According to ML-r²SCAN, rhombohedral Ca7Ti(BO3)6 in R-3, no. 148 has a total infrared intensity of 30032 km/mol.
According to ML-r2SCAN+U and HSE06, monoclinic RuN3O6 in Pm, no. 6 has a total infrared intensity of 6405 km/mol.
According to ML-r2SCAN+rVV10 and r2SCAN, orthorhombic La4N2Te3 in Pnma, no. 62 has a total infrared intensity of 9063 km/mol.
According to ML-r2SCAN and HSE06, triclinic CdAuF5 in P-1, no. 2 has a total infrared intensity of 1339 km/mol.
At the ML-r2SCAN+rVV10 and r2SCAN level, Ba2RbSbO in P21/m shows a total infrared intensity of 2076 km/mol.
At the ML-r²SCAN level, monoclinic NaSmP2S6 in P21, no. 4 shows a total infrared intensity of 3143 km/mol.
At the ML-r2SCAN+U and HSE06 level, orthorhombic CoMnSnO4 in Cccm, no. 66 shows a total infrared intensity of 4368 km/mol.
At the ML-r²SCAN level, SiAs2O7 in P21/c shows a total infrared intensity of 8238 km/mol.
According to ML-r²SCAN, PdMoO4 in P-3c1 has a total infrared intensity of 5938 km/mol.
According to ML-r2SCAN+U+rVV10 and HSE06, hexagonal GeWTe2S2 in P-6m2, no. 187 has a total infrared intensity of 268 km/mol.
At the ML-r²SCAN level, rhombohedral MgCO2 in R-3, no. 148 shows a total infrared intensity of 2933 km/mol.
At the ML-r2SCAN+rVV10 and r2SCAN level, Fr15Sr2P7I4Br12 in P21/c shows a total infrared intensity of 2049 km/mol.
According to ML-r²SCAN, monoclinic CaHgVO4F in C2/c, no. 15 has a total infrared intensity of 5635 km/mol.
At the ML-r2SCAN and HSE06 level, B2Cu2O5 in C2/m shows a total infrared intensity of 7385 km/mol.
According to ML-r2SCAN+rVV10 and r2SCAN, orthorhombic Al3Te3Br in Pnma, no. 62 has a total infrared intensity of 1427 km/mol.
According to ML-r2SCAN+U and HSE06, monoclinic Fe6Mo3WO15 in Pm, no. 6 has a total infrared intensity of 23108 km/mol.